{"compound": "SbPS3", "space_group": "Pnma", "method": "ML-r2SCAN+SOC", "r²SCAN bandgap including SOC [eV]": 1.28}
{"compound": "TiHf3O8", "space_group": "P-43m", "method": "ML-r²SCAN", "predicted change in the smallest direct energy gap per unit volumetric strain [eV]": -2.61}